# ML estimates for real and hypothetical materials (not simulated directly)

ML-r²SCAN gives non-crystalline Si₀.₇₇Y₀.₁₈Sr₀.₀₅O₁.₈₆ (remark: a learned potential made the glass) a predicted band gap including tail states of 4.71 eV. ML-r2SCAN+D3 gives non-crystalline As₅₁Sb₂₆Te₂₃ (remark: a learned potential made the glass) a predicted band gap (tail states excluded) of 1.03 eV. ML-r²SCAN gives non-crystalline Si₀.₆₁Mg₀.₃₅La₀.₀₄O₁.₆₃ (remark: a learned potential made the glass) a predicted band gap including tail states of 4.33 eV. ML-r²SCAN predicts that non-crystalline Si₀.₅₉La₀.₄₁OxNy (N/(N+O) = 0.28) (remark: a learned potential made the glass) has a predicted band gap including tail states of 3.35 eV. ML-r2SCAN+D3 gives amorphous Si39Ge24Te33Se4 (remark: a learned potential made the glass) a predicted band gap (tail states excluded) of 1.22 eV. ML-HSE predicts that amorphous silicon lanthanum yttrium oxide (La/(Si+La+Y) = 0.13, Y/(Si+La+Y) = 0.09) (remark: a learned potential made the glass) has a predicted band gap including tail states of 5.87 eV. ML-r²SCAN predicts that amorphous Si84Sn16 oxynitride with 9% N (remark: a learned potential made the glass) has a predicted band gap including tail states of 3.22 eV. ML-r2SCAN+D3 predicts that non-crystalline Ge₄₄Se₁₈Si₂₀Te₁₈ (remark: a learned potential made the glass) has a predicted band gap (tail states excluded) of 1.24 eV.